Compound  Symmetry  Case  Theory  Remark  Charge-state transition level (0/−1) referenced to the VBM [eV]
Ag2Zn3F8  C2/m  S on F's site  ML-r2SCAN with HSE06 band edges  further charges may be stable  1.9
ZrO$_2$  P2$_1$/c  O monovacancy ($\mathrm{V_{O}}$)  ML-HSE06  further charges may be stable  5.0